Crystal	Theory	Remark	φ_Bn [eV]
hexagonal SrAg5 (0001)/hexagonal ZnO (11-20) interface	ML-r2SCAN+rVV10 with HSE06 band edges	this method failed a lab check	0.08
Pnma Ir3Si4(100) on Fm-3m CaS(100), fit 2	ML-r2SCAN+rVV10 with HSE06 band edges	this method failed a lab check	0.88
cubic CoSi2 (111)/orthorhombic Gd3NbO7 (010) interface	ML-r2SCAN+rVV10 with HSE06 band edges	this method failed a lab check; 4f levels left out	1.48
Pm-3m HoMg(100) on I4/mcm Ba3SiO5(112)	ML-r2SCAN+rVV10 with HSE06 band edges	this method failed a lab check; 4f levels left out	1.38